Machine-learning estimates, not calculations

Fe3Al2Si4 (010)/K2S3 (100) | surrogate r2SCAN+rVV10 (remark: this method failed a lab check: work of separation) | work per unit area to separate the interface into two free surfaces 1.91 J m-2
CaS (100)/MgBe2N2 (10-11) | surrogate r2SCAN+rVV10 | work per unit area to separate the interface into two free surfaces 0.47 J m-2
Rh (100)/TaP (103) | surrogate r2SCAN+rVV10 | work per unit area to separate the interface into two free surfaces 4.55 J m-2
BaTe3 (100)/Sr2NBr (0001) | surrogate r2SCAN+rVV10 | work per unit area to separate the interface into two free surfaces 0.34 J m-2
PtAl (110)/AlAs (110) | surrogate r2SCAN+rVV10 (remark: this method failed a lab check: work of separation) | work per unit area to separate the interface into two free surfaces 1.84 J m-2
AuSn (0001)/tetragonal GeO2 (100) | surrogate r2SCAN+rVV10 (remark: this method failed a lab check: work of separation) | work per unit area to separate the interface into two free surfaces 0.52 J m-2
NbP (001)/BaZnF4 (010) | surrogate r2SCAN+rVV10 (remark: this method failed a lab check: work of separation) | work per unit area to separate the interface into two free surfaces 0.87 J m-2
Fm-3m Co2MnSi(110) on P42/mnm SnO2(100) | surrogate r2SCAN+rVV10 (remark: this method failed a lab check: work of separation) | work per unit area to separate the interface into two free surfaces 2.03 J m-2
Y2BiO2 (001)/ScGe (111) | surrogate r2SCAN+rVV10 | work per unit area to separate the interface into two free surfaces 1.92 J m-2
P63/mmc Ti2InN(10-10) on Pmmm KAuO2(001) | surrogate r2SCAN+rVV10 (remark: this method failed a lab check: work of separation) | work per unit area to separate the interface into two free surfaces 0.25 J m-2
Os(0001) on K-ended KMgF3(001) (cubic perovskite structure) | surrogate r2SCAN+rVV10 (remark: this method failed a lab check: a work of adhesion's change between two substrates) | reversible work per unit area to separate the interface into two free surfaces 0.35 J m-2
hexagonal MoS2 (0001)/Rb2Se (111) | surrogate r2SCAN+rVV10 | work per unit area to separate the interface into two free surfaces 0.26 J m-2